1. tetragonal Nb4Ta3V (space group P4/mmm, tetragonal): ML-r²SCAN formation energy from the elements 0.0 eV/atom